Estimates, from a fitted model

Columns: ML-estimated bandgap [eV]; ML-estimated volume modulus [GPa]; ML-estimated highest zone-centre phonon frequency [cm⁻¹]; ML-estimated heat conductivity [W/mK]
C₀.₀₅B₀.₉₅N: 5.78 170 1644 60
Ca₃SiF₂: 1.65 52 336 2.43
Lu₂In₁₀Ag₂Se₁₉: 1.24 40 244 1.17
KTl₆V₂GaSe₁₀: 1.31 24 368 0.288
Fe12GeO20: 2.28 200 714 7.1
Ca₂La₆Se₅O₂₆: 4.94 110 852 2.47
Sr2GeSe2S2: 2.65 37 386 1.08
Ce₂Hg₂Au₄O₁₁: 2.01 100 685 2.37
Sr₄Ca₄Sb₅AsO₁₅: 3.05 55 714 1.56
KAgF₂: 4.14 45 275 1.56
RbMgN: 1.64 43 508 3.91
Zr₈P₄Co₃S₂₄: 1.26 43 484 1.80
NaPS₃: 2.83 17 592 1.56
Sb₁.₉₄Bi₀.₀₆WO₆: 2.45 57 912 2.08
CaPd2O3: 0.73 150 606 6.3
AlAs₀.₉P₀.₁: 2.15 76 412 27.5
Cd₀.₁₇In₀.₈₃Te₀.₀₄As₀.₉₆: 0.44 59 227 5.5
Sr₃Ti₂S₅F₄: 1.59 63 479 1.42
Sn₀.₆Ge₀.₄O₂ [P4₂/mnm]: 3.91 220 838 39.5
Na₂Fe₂Mo₃O₁₂: 1.89 48 922 2.12
PdSiS: 1.05 120 490 8.1
BaPrKS3: 3.40 41 257 1.70
LiCo₃Zn₂O₇: 1.84 180 637 5.8
Hg₀.₉Zn₀.₁Te [F4̄3m]: 0.15 44 163 1.01